Estimates for ideal, clean interfaces

According to surrogate r2SCAN+rVV10, I41/a BaAu2O4(100) on Pnma BaCO3(001) has an interface separation energy of 0.73 J/m^2.
According to surrogate r2SCAN+rVV10, Fm-3m HfC(100) on P2/c ScTaO4(110) (remark: this method failed a lab check: work of separation) has an interface separation energy of 1.41 J/m^2.
At the surrogate r2SCAN+rVV10 level, fcc Al(100)/trigonal MgBe₂N₂(101̄1) (remark: this method failed a lab check: work of separation) shows an interface separation energy of 0.49 J/m^2.
At the surrogate r2SCAN+rVV10 level, orthorhombic Mo₂C(010)/cubic YIr₂(111) shows an interface separation energy of 4.11 J/m^2.
According to surrogate r2SCAN+rVV10, perovskite Ti₃AlC(100)/L10 NbIr(101) has an interface separation energy of 4.04 J/m^2.
At the surrogate r2SCAN+rVV10 level, cubic NiAl(110)/cubic Pd₃Sn(111) shows an interface separation energy of 2.9 J/m^2.
According to surrogate r2SCAN+rVV10, orthorhombic Co₂Si(101)/rhombohedral RbSmS₂(101̄4) (remark: this method failed a lab check: work of separation) has an interface separation energy of 1.56 J/m^2.
According to surrogate r2SCAN+rVV10, I41/amd BaCu2O2(100) on Pnma TlAgTe(101) has an interface separation energy of 0.82 J/m^2.
At the surrogate r2SCAN+rVV10 level, cubic HfRu(111)/bcc Nb(110) shows an interface separation energy of 4.56 J/m^2.
According to surrogate r2SCAN+rVV10, cubic KTaO₃(110)/tetragonal PbClF(001) has an interface separation energy of 0.69 J/m^2.
According to surrogate r2SCAN+rVV10, I4/mcm Ta2B(001) on F-43m CdS(100) (remark: this method failed a lab check: work of separation) has an interface separation energy of 3.11 J/m^2.
At the surrogate r2SCAN+rVV10 level, trigonal CaO₂H₂(0001)/cubic SrCl₂(111) shows an interface separation energy of 0.22 J/m^2.